Output of a DFT surrogate for possibly hypothetical materials (not first-principles results)

At the ML-r²SCAN level, LiBiW$_2$O$_8$ in I$\bar{4}$ shows a mean lattice thermal conductivity with one isotope of each element at 300 K by the Boltzmann equation in r2SCAN of 1.4 W/(m K).
According to ML-r2SCAN+rVV10, Ca$_2$GeS$_4$ in P2$_1$ has a mean electron effective mass of 1.0 electron masses.
At the ML-r²SCAN level, YTa$_3$O$_6$ in C2/m shows a shear modulus of 96 GPa.
At the ML-r²SCAN level, Ta$_2$Ga$_3$Pd$_{15}$Pt$_2$ in R3m shows a formation energy of -0.5 eV per atom.
At the ML-r²SCAN level, amorphous 88.7Ga$_2$O$_3$·11.3SnO$_2$ (remark: a learned potential made the glass) shows a static dielectric constant of 11.
According to ML-PBE0, Al$_9$O$_3$N$_7$ in R3m has an estimated band gap of 4.7 eV.
According to ML-r²SCAN, amorphous Fe$_{85}$Si$_{10}$P$_5$ (remark: a learned potential made the glass) has a formation energy of 0.0 eV/atom.
According to ML-r²SCAN, V$_{12}$Si$_7$Pd$_5$Pt$_5$ in I4mm has a bulk modulus of 181 GPa.
At the ML-r²SCAN level, an YSb/AlN(000$\bar{1}$) Schottky junction shows an interface energy of 1.7 J/m².
According to an ML model of a learned potential, amorphous Sb$_{17}$Te$_{54}$S$_{29}$ has a density of 5.2 g/cm³.
At the ML-r²SCAN level, Sc2SnO5 in Amm2 (remark: without LO-TO splitting) shows a highest zone-center phonon frequency of 714 cm⁻¹.
At the ML-r2SCAN+rVV10 with HSE06 band edges level, Pd$_5$B$_2$(100) [C2/c] deposited on Sr$_4$P$_2$O(001) [I4/mmm], fit 3 (remark: this method failed a lab check) shows an electron barrier of 0.8 eV.